Surrogate-model predictions

ML-estimated HSE predicts that $\mathrm{C_{O}}$-$\mathrm{Mn_{Hf}}$ in hafnium(IV) oxide (HfO$_2$) [Pca2$_1$, #29] has a binding energy E$_b$ (($\mathrm{C_{O}}$-$\mathrm{Mn_{Hf}}$)$^{••••}$ formed from $\mathrm{C_{O}}^{••••}$ + $\mathrm{Mn_{Hf}}^{×}$, positive = bound) of 3.26 eV.
estimated HSE gives $\mathrm{N_{C}}$-$\mathrm{Sn_{Si}}$ in 4H-carborundum (remark: shallow levels aren't counted) a (+/-) thermodynamic transition level above the valence band edge of 2.95 eV.
ML-estimated HSE gives $\mathrm{Be_{Zr}}$-$\mathrm{Li_{Zr}}$ in baddeleyite (zirconium(IV) oxide) a binding energy E$_b$ (($\mathrm{Be_{Zr}}$-$\mathrm{Li_{Zr}}$)′′′′′ formed from $\mathrm{Be_{Zr}}$′′ + $\mathrm{Li_{Zr}}$′′′, positive = bound) of -0.67 eV.